Rough figures, taken from calculations and perturbed at random

approximate HSE06 hybrid DFT predicts that a C_O-V_O pair in m-HfO₂ has a binding energy (positive if they attract) (Fermi level at mid-gap) of 1.79 eV.

approximate HSE06 hybrid DFT predicts that a S_C-Hᵢ pair in 4H-SiC (space group P6₃mc, hexagonal) has a binding energy (positive if they attract) (Fermi level at the conduction band's bottom) of 0.78 eV.